ML-DFT-HSE06 gives Cs3As2Cl9 (P-3m1) a predicted energy band gap of 3.09 eV.